Estimates, from a fitted model

Each compound, then its ML-estimated band-gap energy [eV]
Ti0.09Se0.91 = 1.2
Pb1.92Hg0.08Bi2Te2S3 = 0.41
K4Mo3S14 = 1.9
Ge0.94Sn0.06SiTe3 = 0.74
Al0.19B0.81N (F-43m, cubic) = 5.9
CsCo2PtO4 = 1.3
NaAlGeO4 = 5.8
Sb0.02TePb0.98 = 0.31
CaGeSe3 = 2.0
SrHo2Se4 = 2.3
CsFe(SO4)2 = 2.6
As2Se6Ge = 1.7
KNiI3 = 1.5
Zn2Al2Te2S3 = 2.9
RbBa2Lu2GaSe7 = 2.3
Ta2S2O9 = 4.2
Cu2ZnSn0.76Si0.24S4 = 1.7
Zr0.96Sn0.04S2 = 1.8
SrWMo2O9 = 1.9
Li2PrAlTe4 = 1.6
CuSbPbO1.1Se1.9 = 1.1
Cd0.02In0.98Te0.04As0.96 = 0.54
Ni3S6W = 0.9
SmGaSe3 = 1.8
Cd0.52Hg0.48Se (F-43m, cubic) = 0.59
NaPCoS4 = 2.2
Sr2H2S0.01B4O8.99 = 6.2
ScTeBr = 1.5
KVS3 = 1.3
Ca2MgAs2 = 1.7
Sb0.2Bi0.8I3 = 1.8
K2CuBr2Cl2 = 1.8